Estimates, from a fitted model

Columns: ML-estimated surface electron affinity [eV]; ML-estimated thermal conductivity [W/(cm K)]; ML-estimated bulk modulus B [GPa]; ML-estimated θ_D [K]; ML-estimated band gap [eV]
K3Rb2Fe2Cl9, 2.88, 0.0097, 19.0, 200, 3.0
Y0.11Al0.89N [P63mc], 1.18, 0.065, 182, 790, 5.0
Li3Yb3TeH10, 2.47, 0.0261, 40.3, 350, 1.6
Al0.75In0.25N, 2.67, 0.201, 181, 690, 4.0
H2Ni3Ga2O7, 3.25, 0.0501, 142, 540, 3.2
CsAu0.94Ag0.06, 1.62, 0.0104, 14.8, 110, 2.3
Rb2TlSnBr6Cl, 3.80, 0.00337, 13.0, 120, 2.6
NaB, 1.90, 0.247, 33.7, 440, 1.8
CH6NGeBr3, 3.25, 0.0096, 10.8, 170, 2.8
H5PbC2OIN6, 3.42, 0.0117, 17.6, 200, 2.8
KH8C3N5O3 [C2/c, #15], 1.43, 0.0143, 14.9, 310, 5.6
Zn0.85Ge1.15N2 [P63mc], 3.90, 0.269, 177, 590, 3.1
RbPd, 1.79, 0.181, 21.3, 130, 1.6
Eu6Te9H2S, 3.57, 0.0094, 38.5, 160, 0.8
AlC2H6SeBr3, 2.66, 0.0113, 8.8, 160, 3.6
Rb2BaSnS4, 2.28, 0.0088, 23.0, 180, 3.3
Hf2AlH6SI3, 3.46, 0.0194, 18.8, 180, 2.4
TeS3, 4.20, 0.0160, 14.3, 170, 2.0
Mo0.824V1.236S3, 4.74, 0.0438, 98, 410, 0.26
Te0.7GeSe0.3, 4.24, 0.0109, 37.7, 210, 0.63
HoGaI6, 3.92, 0.0063, 12.6, 110, 2.5
RbAg, 1.97, 0.131, 10.6, 120, 1.9
Cu1.96S0.96Se0.04, 3.73, 0.0092, 86, 250, 2.0
Zn0.48Sn1.52N2 [P6_3mc, #186], 4.26, 0.136, 121, 400, 1.3
LiAl3Te5, 3.76, 0.0233, 28.7, 200, 2.5
OH6NSnCl3 [Pc], 2.86, 0.0066, 14.2, 220, 3.8
MoH6, 2.59, 0.095, 20.5, 370, 4.4
Ru0.4W0.6O2, 4.95, 0.063, 202, 430, 0.8
SnCl4, 4.05, 0.0125, 8.1, 130, 4.6
Ru0.94Co0.06Se2, 4.20, 0.077, 150, 390, 0.80
SnTe0.8O0.2, 4.14, 0.0106, 35.0, 180, 0.34